Estimates, from a fitted model

For each compound: ML-estimated formation enthalpy [eV/atom]; ML-estimated total thermal conductivity [W m⁻¹ K⁻¹]
C2/c FeH2TeO5 | -1.26 3.4
GdO4Cu | -1.83 4.9
Cd3HgSeS3 | -0.63 1.7
Be0.15Mg0.85H1.96 | -0.20 6.1
BBrF6 | -1.80 1.5
Si2Ru3Se10 | -0.53 5.6
Pbam Ce2CuIr5 | -0.62 7.2
Zn3Co | -0.12 32